Surrogate-model predictions

crystal, space group, system, method, remark, result
4H-SiC, P63mc, B on the Si sublattice as a nearest neighbour of Be substituting for C, surrogate HSE06, -, binding energy of the neutral pair 2.02 eV
monoclinic HfO2, -, yttrium replacing a hafnium atom next to an oxygen interstitial, ML-HSE06, -, "complex binding energy, Y_Hf(-1) + O_i(+1) → Y_Hf–O_i(0) 0.64 eV"
"hafnon, HfSiO4", -, Ga on Si's site next to Zr on Hf's site, ML-predicted HSE06, -, binding energy (attraction positive) for Ga_Si(0) + Zr_Hf(0) → Ga_Si–Zr_Hf(0) 0.12 eV
θ-Al2O3, -, W on Al's site next to a vacancy of Al, ML-HSE06, shallow levels aren't counted, ε(+1/0) referenced to the valence band edge 1.47 eV
rutile SnO2, -, Si on Sn's site next to a vacancy of Sn, surrogate HSE06, -, binding energy (positive if they attract) (Si_Sn(0) + v_Sn(0) → Si_Sn–v_Sn(0)) 1.09 eV
silicon, -, complex of substitutional lithium on the silicon sublattice and a N_i interstitial, ML-predicted HSE06, shallow levels aren't counted, thermodynamic charge transition level (0/-1) from the valence band 0.97 eV
GeO2, P42/mnm, "interstitial Mo [0], rutile", ML-estimated r2SCAN, -, diffusion barrier 1.57 eV
fluorite CaF2, -, Cr on interstitial sites carrying total charge +2, estimated r2SCAN, -, energy barrier for diffusion (excluding formation) 1.89 eV
CuAu-I ordered InGaAs2, P-4m2, "Sc substituting for In and the Sn-on-In substitution side by side, an ordered alloy", ML-HSE06, -, binding energy (positive if they attract) (Sc_In(0) + Sn_In(+1) → Sc_In–Sn_In(+1)) -0.03 eV
InGaZnO4, P2/m, "Mg_In-P_O pair, an ordered alloy", ML-HSE06, -, complex binding energy with E_F at mid-gap 1.64 eV
zinc-blende BAs, -, one Fe atom in an interstitial position immediately neighbouring the B monovacancy, ML-HSE06, -, association energy for v_B(0) + Fe_i(+1) → v_B–Fe_i(+1) 2.03 eV
Cu2O, Pn-3m, "interstitial Ru diffusion, cuprite, charge 0", ML-estimated HSE06, -, energy barrier for diffusion (excluding formation) 0.94 eV
wurtzite ZnO, -, La occupying one Zn site as a nearest neighbour of substitutional Hf on the Zn site, estimated HSE06, -, binding energy with the Fermi level at the conduction band's bottom -0.55 eV
anatase TiO2, -, La_Ti-S_O pair, ML-estimated HSE06, shallow levels aren't counted, ε(+5/+3) above the valence band maximum 1.85 eV
HfZrO4, Pc, "nearest-neighbour configuration of Sc substituting for Hf and substitutional B on the Hf site, an ordered alloy", ML-predicted HSE06, -, energy gain upon B_Hf(-1) + Sc_Hf(-1) → B_Hf–Sc_Hf(-2) 0.02 eV
α-GaN, -, As on N's site next to Se on N's site, ML-predicted HSE06, -, fixed-charge binding energy (q = +1) 0 eV
diamond, -, complex of aluminum on the carbon site and a gallium atom occupying a carbon site, surrogate HSE06, shallow levels aren't counted, CBM-referenced depth of ε(+1/0) 4.56 eV
monoclinic ZrO2, -, Ba occupying one Zr site as a nearest neighbour of Be on the Zr sublattice, surrogate HSE06, -, complex binding energy with E_F at the host's own trapped hole's level 0.96 eV
BeO, -, "-1 state of F_O with a neighbouring V_O, wurtzite", estimated HSE06, -, migration barrier 5.24 eV
β-Ga2O3, -, Be_Ga substitution paired with selenium at an oxygen site, ML-HSE06, -, "binding energy, neutral complex from neutral partners 1.28 eV"
CdTe, F-43m, "interstitial B atom in the 0 charge state, zinc-blende", ML-r2SCAN, -, rate-limiting migration barrier 0.74 eV
zinc-blende ZnS, -, Sb_Zn-V_Zn pair, estimated HSE06, shallow levels aren't counted, transition level above valence band (+1/-1) 0.62 eV
bixbyite Y2O3, -, interstitial Bi atom in the -1 charge state, ML-predicted r2SCAN, -, hopping barrier for long-range diffusion 1.32 eV
bulk 2H-MoS2, -, Al-on-Mo substitution directly beside Y occupying one Mo site, ML-HSE06, shallow levels aren't counted, -2/-3 charge-state transition energy above the VBM 0.94 eV